Approximate values from a learned model for materials that may not exist (not simulated directly)

Li$_{2}$PtSn$_{2}$ (I4$_{1}$/amd), V$_{\mathrm{Pt}}^{×}$, Pt-rich / ML-r2SCAN / formation energy E$_{f}$ 2.55 eV
Ba$_{3}$Ge$_{2}$Si$_{2}$Te (I-42m), V$_{\mathrm{Te}}^{×}$, Te-rich / ML-r2SCAN+rVV10 / formation energy E$_{f}$ 3.83 eV